Estimates, from a fitted model

Table. ML-estimated band gap E_g [eV].
Cs₄Sn₂Cl₁₀O 3.5
Na₂MgF₄ 10.6
LiCu₃SnS₄ 1.5
Gd₀.₈K₃La₀.₂Cl₆ 5.7
FeBi₁.₉₆V₀.₀₄Te₄ 0.07
KAl₅Se₆ 2.6
MgGeN₁.₉₄C₀.₀₆ 4.1
K₃Al₃Ge₆.₇₂Si₀.₂₈Se₂₀ 2.4
Si0.1B0.9 1.9
Mg₂CoAg₂Se₂O₂ 1.5
La₀.₅Sm₀.₅CoO₃ 0.79
Sr₂ScGaTe₅ 1.0
Rb₆H₄C₁₀N₉O₁₀ 5.4
GaAs₀.₇₁Bi₀.₂₉ 0.41
K₃EuBr₆ (Fm-3m) 2.6
In₂CuTl₀.₄K₀.₆Te₄ 0.9